Machine-learning estimates, not calculations

Calculations on I substituting for O next to one Cl atom in place of a host O atom in monoclinic ZrO2 with surrogate HSE06 yield a charge-neutral pair binding energy of 0.85 eV.

Calculations on a niobium atom occupying a hafnium site paired with interstitial lithium in monoclinic HfO2 (space group P21/c) with surrogate HSE06 yield a charge-conserving binding energy for Nb_Hf(-1) + Li_i(-1) → Nb_Hf–Li_i(-2) of 0.12 eV.